{"formula": "orthorhombic BiIn3Te4", "sg": "Immm", "xc": "ML-HSE06", "predicted E_gap [eV]": 0.00}
{"formula": "tetragonal Y2MgSi2", "sg": "P4/mbm", "xc": "ML-HSE06", "predicted E_gap [eV]": 0.00}
{"formula": "tetragonal Al32Si16In15H", "sg": "I-4", "xc": "ML-DD-RSH-CAM with spin-orbit coupling", "predicted E_gap [eV]": 0.72}
{"formula": "hexagonal Hf2ZnB2", "sg": "P-6m2", "xc": "ML-HSE06", "predicted E_gap [eV]": 0.00}